## Mg$_2$MnO$_6$Ta (space group P$\bar{1}$)
ML-r2SCAN+U results
remark: without LO-TO splitting
highest optical phonon frequency at Γ: 801 cm-1

## MgN$_2$Zr (space group I4$_1$/amd)
ML-r2SCAN meta-GGA results
remark: without LO-TO splitting
highest optical phonon frequency at Γ: 576 cm-1

## Bi$_3$HfS$_5$Sb$_3$Te$_6$ (space group Cmcm)
ML-r2SCAN+rVV10 results
remark: without LO-TO splitting
highest optical phonon frequency at Γ: 295 cm-1

## Pt3AuO8 (space group R-3m)
ML-r2SCAN+rVV10 results
remark: without LO-TO splitting
highest optical phonon frequency at Γ: 604 cm-1

## CaF$_4$Zn (space group Pnma)
ML-r2SCAN meta-GGA results
remark: without LO-TO splitting
highest optical phonon frequency at Γ: 505 cm-1

## BiSb3F20 (space group C2)
ML-r2SCAN meta-GGA results
remark: without LO-TO splitting
highest optical phonon frequency at Γ: 720 cm-1

## F$_6$LuRb$_3$ (space group C2/m)
ML-r2SCAN meta-GGA results
remark: without LO-TO splitting
highest optical phonon frequency at Γ: 458 cm-1

## CaLuNO$_6$Zn (space group Pm)
ML-r2SCAN meta-GGA results
remark: without LO-TO splitting
highest optical phonon frequency at Γ: 1096 cm-1